Output of a DFT surrogate for possibly hypothetical materials:

## AlNiW$_2$ (space group No. 123)
ML-r2SCAN meta-GGA results
electrical resistivity times electron mean free path (ρ·λ) for transport along the best axis: 9.3 ×10⁻¹⁶ Ω m²

## LiCu6Al3 (space group P21/m)
ML-r2SCAN meta-GGA results
spin-orbit-corrected cohesive energy E$_{coh}$: 3.79 eV atom⁻¹

## Pt$_5$RhFe$_2$ (space group No. 55)
ML-r2SCAN meta-GGA results
lowest free-carrier plasma energy: 4.83 eV

## Zn$_2$Au$_4$Mg (space group No. 139)
ML-r2SCAN meta-GGA results
interband contribution to ε$_2$ at 0.75 eV: 52

## AlZnTa$_4$ (space group No. 123)
ML-r2SCAN meta-GGA results
mean atomic volume: 16.9 Å³/atom

## Mg$_3$Te$_2$Br$_2$ (space group No. 199)
ML-r2SCAN with spin–orbit coupling results
spin-orbit-induced spin splitting in the conduction band: 0.0 meV

## Ag$_2$LaSb$_2$ (space group No. 63)
ML-r2SCAN+rVV10 results
reflectance at a wavelength of 550 nm: 46.2 %

## MgRb$_3$HP$_2$O$_8$ (space group No. 2)
ML-r2SCAN meta-GGA results
ΔE to next CB: 1.69 eV